Surrogate-model predictions

According to ML-estimated r2SCAN+rVV10, I4/m Ta4N5(001) on I4/mmm Ca4Bi2O(001) (remark: this method failed a lab check: work of separation) has a work of separation of 1.59 J m⁻². According to ML-estimated r2SCAN+rVV10, LaRu2(100)/NbSb2(20-1) has a work of separation of 2.56 J m⁻².